Estimated by a model fitted to DFT

Within ML-r2SCAN+rVV10, a tetragonal HgCdTe2(001) [zincblende (100)]/orthorhombic SrSi6N8(100) junction is found to have a work of separation (WoS) of 0.71 J m⁻².
Within ML-r2SCAN+rVV10, Ba(110) in contact with YAlO3(010) (remark: this method failed a lab check: a work of adhesion's change between two substrates) is found to have an interfacial cleavage energy of 2.26 J m⁻².
Within ML-r2SCAN+rVV10, Al3Sc(111) on TiO2(001) (anatase structure) (remark: this method failed a lab check: a work of adhesion's change between two substrates) is found to have an interfacial cleavage energy of 1.57 J m⁻².
Within ML-r2SCAN+rVV10, an orthorhombic IrSi(101)/bcc Nb(100) junction is found to have a work of separation (WoS) of 4.4 J m⁻².
Fm-3m Pd(110) on P-3m1 CaCd2P2(10-11) was studied in ML-r2SCAN+rVV10 (remark: this method failed a lab check: work of separation), where its work of separation (WoS) equals 2.47 J m⁻².
a rhombohedral B(10-11)/rhombohedral Fe2O3(0001) junction was studied in ML-r2SCAN+rVV10, where its work of separation (WoS) equals 3.73 J m⁻².
a cubic CdS(100)/tetragonal InGaAs2(100) [zincblende (110)] junction was studied in ML-r2SCAN+rVV10, where its work of separation (WoS) equals 1.03 J m⁻².
an orthorhombic ZrPtGe(001)/tetragonal Nb3B2(100) junction was studied in ML-r2SCAN+rVV10, where its work of separation (WoS) equals 3.62 J m⁻².
Within ML-r2SCAN+rVV10, P-3m1 NiTe2(0001) on I-42d AgInTe2(001) (remark: this method failed a lab check: work of separation) is found to have a work of separation (WoS) of 0.25 J m⁻².
Pbcn W2C(101) on C2/m Nb2Se(100) was studied in ML-r2SCAN+rVV10, where its work of separation (WoS) equals 3.06 J m⁻².
Within ML-r2SCAN+rVV10, a tetragonal Fe2B(001)/cubic C(100) junction (remark: this method failed a lab check: work of separation) is found to have a work of separation (WoS) of 5.3 J m⁻².
P63/mmc Re(10-11) on I4/mmm ZrH2(101) was studied in ML-r2SCAN+rVV10, where its work of separation (WoS) equals 3.81 J m⁻².